Estimated by a model fitted to DFT

{"formula": "Cmcm TaB(111) on Pm-3m SrHg(111)", "xc": "ML-predicted r2SCAN+rVV10", "ideal work of separation [J m-2]": 1.9}
{"formula": "SrMg (110)/Sn (100)", "xc": "ML-predicted r2SCAN+rVV10", "ideal work of separation [J m-2]": 1.5}
{"formula": "P63/mmc Ti3Al(10-10) on I-42m Ag2BaGeS4(110)", "xc": "ML-predicted r2SCAN+rVV10", "remark": "this method failed a lab check: work of separation", "ideal work of separation [J m-2]": 2.5}
{"formula": "KMgH3 (100)/PtO2 (010)", "xc": "ML-predicted r2SCAN+rVV10", "ideal work of separation [J m-2]": 0.7}